{"compound": "In2La6C (110)", "space_group": "No. 225", "method": "ML-r2SCAN meta-GGA", "mean of the two principal surface stresses (tension positive) [N/m]": 0.8}